Machine-learning estimates, not calculations

ML-predicted HSE06 hybrid DFT gives a vacant O site adjacent to a Li substitutional on Sn in alpha-SnO a pair binding energy (positive means attraction) for E_F at midgap of 0.57 eV.
ML-predicted HSE06 hybrid DFT gives an interstitial N atom adjacent to an Al substitutional on Hf in monoclinic HfO2 (P21/c) a pair binding energy (positive means attraction) for Al_Hf^-1 + N_i^-1 ⇌ (Al_Hf-N_i)^-2 of 0.33 eV.
ML-HSE06 hybrid DFT predicts that an interstitial F atom adjacent to a Nb substitutional on B in BN (F-43m) has a pair binding energy (positive means attraction) for E_F at the CBM of 0.99 eV.
ML-HSE06 hybrid DFT gives an interstitial Cr atom adjacent to a Ge substitutional on La in A-type La2O3 a pair binding energy (positive means attraction) for Ge_La^+1 + Cr_i^+2 ⇌ (Ge_La-Cr_i)^+3 of 0.75 eV.